Estimates from a network trained on simulations for known or invented materials

With ML-r2SCAN+rVV10, we obtain for K2CuPaSe4 in P2/m, No. 10 an average electron effective mass of 7.2 m_e. With ML-r2SCAN+rVV10, we obtain for Rb3ScU2Sb2H2Se10 in P-1, No. 2 an average electron effective mass of 6.2 m_e. With ML-r2SCAN+rVV10, we obtain for Rb3Nb6OBr17 in C2/c an average electron effective mass of 15.6 m_e. With ML-r2SCAN meta-GGA, we obtain for ThSe2 in Fm-3m, No. 225 an average electron effective mass of 0.91 m_e. Calculations on C5H6BiCl4P in Cc, No. 9 with ML-r2SCAN+rVV10 yield an average electron effective mass of 3.4 m_e. With ML-r2SCAN+rVV10, we obtain for C30H40Br2O2S2 in P-1 an average electron effective mass of 5.9 m_e. Calculations on B13H10FNO in P-1 with ML-r2SCAN+rVV10 yield an average electron effective mass of 5.9 m_e. With ML-r2SCAN+rVV10, we obtain for C24H30S4N4Se2 in P-1, No. 2 an average electron effective mass of 4.2 m_e. Calculations on MnC2O2 in P2_1/c, No. 14 with ML-r2SCAN meta-GGA yield an average electron effective mass of 4.8 m_e. With ML-r2SCAN+rVV10, we obtain for K4BiY3S8 in Cm an average electron effective mass of 0.85 m_e. With ML-r2SCAN+U, we obtain for Li2Mg2MnF10 in C2/m, No. 12 an average electron effective mass of 12.3 m_e. Calculations on K2NpI6 in P-31m with ML-r2SCAN+rVV10 yield an average electron effective mass of 18.6 m_e. Calculations on KZnMoF6 in R-3c, No. 167 with ML-r2SCAN+U yield an average electron effective mass of 0.61 m_e. Calculations on Pb2As3O6Br in P21/m with ML-r2SCAN meta-GGA yield an average electron effective mass of 1.01 m_e. With ML-r2SCAN meta-GGA, we obtain for BaAl2Zn3WCl2O8 in Cmcm an average electron effective mass of 0.57 m_e. Calculations on MgB2C2N2 in P-3m1, No. 164 with ML-r2SCAN meta-GGA yield an average electron effective mass of 0.53 m_e. Calculations on UMoO6 in P21/c with ML-r2SCAN meta-GGA yield an average electron effective mass of 21.7 m_e. With ML-r2SCAN+U, we obtain for Ba2FePaO6 in P2/m, No. 10 an average electron effective mass of 14.2 m_e. Calculations on MnV2Se2Be2 in C2/m with ML-r2SCAN meta-GGA yield an average electron effective mass of 1.07 m_e. With ML-r2SCAN+rVV10, we obtain for C10H7Cl2NO in P-1 an average electron effective mass of 6.0 m_e. Calculations on C14H20Br3AtRu2 in C2/c, No. 15 with ML-r2SCAN+rVV10 yield an average electron effective mass of 6.1 m_e. With ML-r2SCAN+U, we obtain for Cs2LiMoF6 in Fm-3m, No. 225 an average electron effective mass of 7.7 m_e. Calculations on UO2Br2·3H2O in P21/c with ML-r2SCAN+rVV10 yield an average electron effective mass of 36 m_e. With ML-r2SCAN+U, we obtain for CuFe(SeO4)2 in C2/m, No. 12 an average electron effective mass of 3.3 m_e. Calculations on Li3CuNp2S6 in C2/m, No. 12 with ML-r2SCAN meta-GGA yield an average electron effective mass of 7.5 m_e. With ML-r2SCAN+rVV10, we obtain for PdGe4O4 in F-43m, No. 216 an average electron effective mass of 1.05 m_e. With ML-r2SCAN meta-GGA, we obtain for Y3(BO3)S3 in P-1, No. 2 an average electron effective mass of 0.71 m_e. With ML-r2SCAN meta-GGA, we obtain for Na3Sr2NpO6 in R-3m, No. 166 an average electron effective mass of 16.4 m_e. With ML-r2SCAN+rVV10, we obtain for Sc2CBr2 in P-3m1 an average electron effective mass of 0.56 m_e. With ML-r2SCAN meta-GGA, we obtain for Rb2Ge12S17 in P2_1, No. 4 an average electron effective mass of 1.45 m_e. Calculations on ScPaF6 in Fm-3m, No. 225 with ML-r2SCAN+U yield an average electron effective mass of 2.71 m_e. With ML-r2SCAN+rVV10, we obtain for ZnTe2 in P213 an average electron effective mass of 0.60 m_e.